Estimates from a network trained on simulations for real and hypothetical materials.

ML-G0W0 with spin-orbit coupling predicts that KLiCa4Sb2O2 in P2/m, monoclinic has a predicted Eg of 2.0 eV.
ML-HSE06 gives SrAgO3 in Cm a predicted Eg of 1.2 eV.